According to ML-r²SCAN, an isolated Fe solute atom in Zn (space group P6₃/mmc) has a solution enthalpy referenced to the pure solute element of 0.6 eV. According to ML-r²SCAN, an isolated P solute atom in Ru (space group P6₃/mmc) has a solution enthalpy referenced to the pure solute element of 0.1 eV. According to ML-r2SCAN+rVV10, an isolated Ag solute atom in Li (space group R3̄m) has a solution enthalpy referenced to the pure solute element of -0.3 eV. According to ML-r²SCAN, a dilute Ga solute in Au (space group P63/mmc) has a solution enthalpy referenced to the pure solute element of -0.3 eV.